Machine-learning estimates, not calculations

With ML-predicted r2SCAN+rVV10, we obtain for dimolybdenum nitride (001) on top of lanthanum oxyfluoride (001) (remark: this method failed a lab check: work of separation) a work of separation of 1.2 J m-2.
With ML-predicted r2SCAN+rVV10, we obtain for bismuth ruthenate (110) on top of Mo<sub>3</sub>Te<sub>4</sub> (01-12) a work of separation of 0.9 J m-2.
With ML-predicted r2SCAN+rVV10, we obtain for P63/mmc Ti(10-11) on Cmcm InBr(010) (remark: this method failed a lab check: work of separation) a work of separation of 1.7 J m-2.
Calculations on a lead (001)/C54-structured titanium disilicide (001) stack with ML-predicted r2SCAN+rVV10 (remark: this method has passed no lab check, and failed one on pairs that react) yield a work of separation of 1.3 J m-2.
With ML-predicted r2SCAN+rVV10, we obtain for a titanium nitride (001)/molybdenum diboride (01−12) stack (remark: this method has passed no lab check, and failed one on pairs that react) a work of separation of 2.1 J m-2.
With ML-predicted r2SCAN+rVV10, we obtain for P63/mmc Co(10-11) on P21/m Ta2Se3(10-1) a work of separation of 1.5 J m-2.
Calculations on niobium diboride (10-11) on top of nickel monoaluminide (110) with ML-predicted r2SCAN+rVV10 yield a work of separation of 2.9 J m-2.
With ML-predicted r2SCAN+rVV10, we obtain for dicobalt silicide (001) on top of PrMg (100) a work of separation of 3.1 J m-2.
With ML-predicted r2SCAN+rVV10, we obtain for lanthanum monosulfide (100) on top of titanium disilicide (010) [Fddd] a work of separation of 1.6 J m-2.
With ML-predicted r2SCAN+rVV10, we obtain for aluminum diboride (10-12) on top of PdCu<sub>3</sub> (110) a work of separation of 3.4 J m-2.
Calculations on tantalum hemicarbide (01-11) on top of trititanium aluminide (0001) with ML-predicted r2SCAN+rVV10 yield a work of separation of 4 J m-2.
Calculations on an aluminum (001)/niobium disilicide (0001) stack with ML-predicted r2SCAN+rVV10 (remark: this method has passed no lab check, and failed one on pairs that react) yield a work of separation of 2.8 J m-2.
With ML-predicted r2SCAN+rVV10, we obtain for strontium fluoride (111) on top of red lead (110) a work of separation of 0.3 J m-2.
With ML-predicted r2SCAN+rVV10, we obtain for hexagonal carbon (0001) on top of silver bromide (100) (remark: this method failed a lab check: work of separation) a work of separation of 0.3 J m-2.
With ML-predicted r2SCAN+rVV10, we obtain for lanthanum chromite (100) on top of hexagonal molybdenum disulfide (0001) a work of separation of 0.5 J m-2.
With ML-predicted r2SCAN+rVV10, we obtain for tungsten monoboride (001) on top of BaMg<sub>2</sub>P<sub>2</sub> (10-11) (remark: this method failed a lab check: work of separation) a work of separation of 1 J m-2.
With ML-predicted r2SCAN+rVV10, we obtain for Pm-3m PrCd(110) on Pmmn Ag3Sn(100) a work of separation of 1.9 J m-2.
With ML-predicted r2SCAN+rVV10, we obtain for PtIn<sub>2</sub> (110) on top of CsS (011) (remark: this method failed a lab check: work of separation) a work of separation of 0.4 J m-2.
Calculations on a platinum (111)/yttrium tantalate (−111) stack with ML-predicted r2SCAN+rVV10 (remark: this method failed a lab check: a work of adhesion's change between two substrates) yield a work of separation of 1.1 J m-2.
With ML-predicted r2SCAN+rVV10, we obtain for a cerium (001)/polar orthorhombic hafnia-structured zirconia (110) stack (remark: this method failed a lab check: a work of adhesion's change between two substrates) a work of separation of 1.9 J m-2.
Calculations on P63/mmc NbSe2(0001) on Pm-3n Nb3Pt(111) with ML-predicted r2SCAN+rVV10 yield a work of separation of 2.4 J m-2.
With ML-predicted r2SCAN+rVV10, we obtain for scandium trialuminide (100) on top of Ni<sub>5</sub>Ge<sub>3</sub> (100) a work of separation of 3.7 J m-2.
Calculations on Pbam Ti9Se2(010) on Pm-3m Ni3Si(110) with ML-predicted r2SCAN+rVV10 yield a work of separation of 3.6 J m-2.
With ML-predicted r2SCAN+rVV10, we obtain for rhenium (10-11) on top of barium trisulfide (101) (remark: this method failed a lab check: work of separation) a work of separation of 2.7 J m-2.